Properties predicted by machine learning for known or invented materials.

Calculations on cubic ScAuSn(110) on a rhombohedral CrCl3(0001) substrate with ML-r2SCAN+rVV10 with HSE06 band edges yield a valence band discontinuity ΔEv (positive if higher in the film) of 3.10 eV.
With ML-r2SCAN with HSE06 band edges, we obtain for F on O's site in Y2Zr2O7 [C2/m] (remark: further charges may be stable) a (0/+) charge transition level above the VBM of 5.04 eV.
With ML-r2SCAN meta-GGA, we obtain for Li2KEuF6 [Fm-3m, #225] a predicted band gap of 0.85 eV.
With ML-r2SCAN+rVV10, we obtain for the (001) face of AcEr3Sn2Te2 [P2_1/m, #11] a γ_surf of 0.73 J/m².
Calculations on a KNbO3/Sr0.5Pb0.5ZrO3 heterostructure grown on BiYO3(001) with an ML model of a dielectric-dependent hybrid + spin-orbit coupling (remark: this method failed a lab check) yield a valence band discontinuity ΔEv (positive if higher in the first layer) of -0.45 eV.
Calculations on Ta4Co4Rh4SnSb3 [P4mm, #99] with ML-r2SCAN meta-GGA yield a shear modulus μ of 59 GPa.
Calculations on Sc-doped Co at 550 K with ML-r2SCAN meta-GGA yield a Gibbs energy of GB segregation of -0.81 eV.
With ML-r2SCAN meta-GGA, we obtain for LuTi on amorphous Al2O3 with 2 O/nm² between them (remark: a learned potential made the glass; this method failed a lab check) an EWF of 3.32 eV.